Estimated by a model fitted to DFT

crystal  space group  system  functional  remark  result
4H-SiC  P63mc  Bi on Si's site next to interstitial N  surrogate HSE  -  binding energy E$_{b}$ for neutral pair from neutral constituents (positive = bound) 1.44 eV
monoclinic HfO$_{2}$  P2$_{1}$/c, No. 14  complex of Ta on the Hf site and Ti on the Hf site  ML-predicted HSE  -  binding energy E$_{b}$ for neutral pair from neutral constituents (positive = bound) 1.16 eV
alpha-Al$_{2}$O$_{3}$  -  complex of Li on the Al site and S on the O site  ML-predicted HSE  -  binding energy E$_{b}$ for Li$_{\mathrm{Al}}$[-2] + S$_{\mathrm{O}}$[+2] -> (Li$_{\mathrm{Al}}$-S$_{\mathrm{O}}$)[0] (positive = bound) 2.82 eV
monoclinic ZrO$_{2}$  -  complex of Ta on the Zr site and the vanadium interstitial  ML-predicted HSE  shallow levels aren't counted  ε(0/-1) − E$_{v}$ 4.78 eV